# Properties predicted by machine learning (not simulated directly)

Y4ThCu3Bi2As2 (P4/nmm) by ML-DFT-r2SCAN => minimum reflectance of the dip 39.4 %
Hf2InAs3 (P-4m2) by ML-DFT-r2SCAN => minimum reflectance of the dip 39.6 %
Ca5IrPd2 (I4/mcm) by ML-DFT-r2SCAN => minimum reflectance of the dip 44.4 %
Sr6Y3In3Ga8Sb16 (P-43m) by ML-DFT-r2SCAN => minimum reflectance of the dip 42.1 %
Au4OSn3 (P4/mmm) by ML-DFT-r2SCAN => minimum reflectance of the dip 62.6 %
Hf8C5 (R-3m) by ML-DFT-r2SCAN => minimum reflectance of the dip 37.3 %
LaTe4 (P4/mcc) by ML-r2SCAN+rVV10 => minimum reflectance of the dip 32.1 %
GeFe3N2 (P63/mmc) by ML-DFT-r2SCAN => minimum reflectance of the dip 47.2 %
Zr2Rh6P (Fm-3m) by ML-DFT-r2SCAN => minimum reflectance of the dip 50.1 %
MgAg6Cu5 (C2/m) by ML-DFT-r2SCAN => minimum reflectance of the dip 44.1 %
SrY5S6 (C2/m) by ML-r2SCAN+rVV10 => minimum reflectance of the dip 5.2 %
YAlInIr (Pmm2) by ML-DFT-r2SCAN => minimum reflectance of the dip 45.7 %
ScMgCuNi (F-43m) by ML-DFT-r2SCAN => minimum reflectance of the dip 38.8 %
TiNi2Cd3 (I4/mmm) by ML-DFT-r2SCAN => minimum reflectance of the dip 53.4 %
Hf5Ni4Cr (P4/mmm) by ML-DFT-r2SCAN => minimum reflectance of the dip 39.6 %
La5Ni2Si3 (P63/m) by ML-DFT-r2SCAN => minimum reflectance of the dip 45.9 %
Sr5Ir2Ge (I4/mcm) by ML-DFT-r2SCAN => minimum reflectance of the dip 41.2 %
La4Al6ZnSi2Ni7 (P3m1) by ML-DFT-r2SCAN => minimum reflectance of the dip 44.9 %
SrLa2Zn9 (R-3m) by ML-DFT-r2SCAN => minimum reflectance of the dip 63.4 %
Ca2Ni3ScSb4 (P-4m2) by ML-DFT-r2SCAN => minimum reflectance of the dip 36.8 %
PuPd3Ga (Cmcm) by ML-DFT-r2SCAN => minimum reflectance of the dip 46.7 %
Sc3V (I4/mmm) by ML-DFT-r2SCAN => minimum reflectance of the dip 44.6 %
Sr2NiRhCu (Imm2) by ML-DFT-r2SCAN => minimum reflectance of the dip 46.6 %
Mg14ZnGa (P-6m2) by ML-DFT-r2SCAN => minimum reflectance of the dip 81.0 %
SrHf2Sc5Co4Pd2 (P3m1) by ML-DFT-r2SCAN => minimum reflectance of the dip 46.7 %
Mn9Ga3S16 (Pmma) by ML-DFT-r2SCAN => minimum reflectance of the dip 22.1 %
Ba3Sc2Rh3 (Pna2_1) by ML-DFT-r2SCAN => minimum reflectance of the dip 46.2 %
Hf3Sc3FeCoGe4 (C2/m) by ML-DFT-r2SCAN => minimum reflectance of the dip 43.3 %
U6GeP2 (P-62m) by ML-DFT-r2SCAN => minimum reflectance of the dip 54.6 %
Pd3Cu2Zn4 (C2/m) by ML-DFT-r2SCAN => minimum reflectance of the dip 41.9 %
Sc4NiPt2 (I4/mmm) by ML-DFT-r2SCAN => minimum reflectance of the dip 31.7 %
ScZr2Ru4Pd (R-3m) by ML-DFT-r2SCAN => minimum reflectance of the dip 48.9 %